Ga₂GeSe₄ (No. 62), antisite germanium on the selenium sublattice (Ge_Se), at the allowed chemical potentials that minimize its formation energy by ML-r2SCAN with HSE06 band edges (remark: further charges may be stable) -> formation energy for EF in the middle of the band gap 1.67 eV
Ga₂SiS (No. 122), fluorine at the sulfur position (F_S), at the allowed chemical potentials that minimize its formation energy by ML-r2SCAN with HSE06 band edges (remark: further charges may be stable) -> formation energy for EF in the middle of the band gap 1.78 eV